Machine-learning estimates, not calculations

Migration of the Pd interstitial in α-quartz germanium oxide (+3 charge state) was studied in surrogate HSE06, where its migration barrier equals 0.72 eV.